These calculated values have been blurred a little, so none is exact

α-quartz SiO2, N-Mg pair (N_O–Mg_Si)
functional: approximate HSE06
remark: Mg_Si–N_O(-3) may not be converged; Mg_Si–N_O can rearrange into a lower defect
(2-/3-) thermodynamic transition level below the conduction band edge: 1.94 eV

GaN, Li-C pair (Li_Ga–C_Ga)
functional: approximate HSE06
complex binding energy (positive means attraction) for C_Ga^{•} + Li_Ga′ -> (C_Ga-Li_Ga)^{×}: 1.81 eV

diamond (C), H-Sn pair (H_i–Sn_C)
functional: approximate HSE06
complex binding energy (positive means attraction) for Fermi level at the valence band maximum: 1.05 eV

Ge, In-In pair (In_Ge–In_Ge)
functional: approximate HSE06
(-/2-) thermodynamic transition level above the valence band edge: 0.41 eV

GaAs, Sn-S pair (Sn_Ga–S_As)
functional: approximate HSE06
complex binding energy (positive means attraction) for Fermi level at the valence band maximum: -0.35 eV

4H-SiC, O-Be pair (O_i–Be_Si)
functional: approximate HSE06
remark: Be_Si–O_i can rearrange into a lower defect
complex binding energy (positive means attraction) for Fermi level at the valence band maximum: 2.19 eV

orthorhombic Si2N2O (No. 36), diffusion of interstitial Cr, 2+ charge state, unpaired electrons: 4
functional: approximate r2SCAN
Em along [0 0 1]: 0.3 eV

monoclinic Ga2O3, Sn-Si pair (Sn_Ga–Si_Ga)
functional: approximate HSE06
complex binding energy (positive means attraction) for neutral pair from neutral constituents: -0.19 eV